Source of all values: a machine-learned model estimating the named method's output, not calculations or measurements. Some random noise has been added.

As for a pair made of interstitial Pt and interstitial H (Pt_{i}–H_{i}) in diamond-cubic Ge (Fd-3m, cubic), the binding energy (positive if they attract) (between neutral defects) with ML-predicted HSE06 comes out at 1.1 eV.
In ML-predicted HSE06, the stepwise interstitial binding energy associated with one oxygen atom in an interstitial position bound to the dopant-decorated vacancy S2V in diamond cubic Si (remark: all defects neutral) is about 2.6 eV.
The ML-predicted HSE06 result for the interstitial detachment energy (cost of moving the added interstitial far from the cluster, all species neutral) of interstitial ruthenium held at a dopant-vacancy complex of composition Sb2V in diamond-cubic Ge (Fd$\bar{3}$m) is 2.8 eV.
When a $\mathrm{Mn_{i}}$-$\mathrm{Br_{Ge}}$ pair in zincblende SiGe (ordered alloy) is treated with ML-predicted HSE06, the pairing energy for neutral pair from neutral constituents (positive if bound) is 1.99 eV.
In ML-predicted HSE06, the binding energy (isolated defects minus complex) for neutral defects associated with Al on Ge's site next to interstitial Hf in zinc-blende SiGe (F-43m, an ordered alloy) is about 1.4 eV.
Using ML-predicted HSE06, we find that the E$_{b}$ for neutral pair from neutral constituents (isolated defects minus complex) for the $\mathrm{Mo_{Si}}$–$\mathrm{Mo_{i}}$ center in Si is 2.13 eV.
What does ML-predicted HSE06 give for the overall binding energy of a single AsSb2V defect in Si (remark: all defects neutral)? 5.3 eV.
Density functional theory with ML-predicted HSE06 puts the association energy for neutral defects (> 0 is attractive) for interstitial Hf next to interstitial vanadium in zinc-blende SiGe (F-43m, an ordered alloy) at 1.1 eV.
For Pt on Si's site next to interstitial Na in diamond cubic Si (Fd-3m), the ML-predicted HSE06 binding energy Eb for neutral defects (> 0 is attractive) is 0.9 eV.
At the ML-predicted HSE06 level, the complex binding energy (neutral defects, positive means attraction) for a nearest-neighbor Co_Si–Li_Si pair in diamond cubic Si is about 1.56 eV.
The complex binding energy for neutral defects (> 0 is attractive) obtained with ML-predicted HSE06 for Sc on Ge's site next to interstitial Fe in zinc-blende SiGe (F-43m, an ordered alloy) is about 2.40 eV.
The ML-predicted HSE06 incremental binding energy (separate cluster and interstitial minus the combined complex, all neutral) for an extra lithium atom between lattice sites attached to a vacancy with four N on neighbouring lattice sites in diamond cubic Si (Fd3̄m) is 1.4 eV.
ML-predicted HSE06 predicts the binding energy of the complex (neutral defects, energy released on pairing) for P on Ge's site next to interstitial vanadium in diamond-cubic Ge (Fd-3m) to be 0.8 eV.
System: the complex formed when an interstitial copper atom joins the vacancy-centred GaV cluster in Si (remark: all defects neutral); functional: ML-predicted HSE06; stepwise interstitial binding energy: 3.7 eV.
Evaluating the binding energy (positive if they attract) (between neutral defects) for Zn on the Si site next to La on the Ge site (Zn<sub>Si</sub>–La<sub>Ge</sub>) in zinc-blende SiGe (chemically ordered alloy) with ML-predicted HSE06 gives about 1.5 eV.
The ML-predicted HSE06 prediction for the binding energy of the complex for neutral pair from neutral constituents (isolated defects minus complex) of Hf on Ge's site next to vanadium on Si's site in zinc-blende SiGe (F-43m, an ordered alloy) is about 2.3 eV.
We report the ML-predicted HSE06 binding energy (positive if they attract) (between neutral defects) for Ag on Si's site next to interstitial N in diamond cubic Si (Fd-3m) as 1.19 eV.
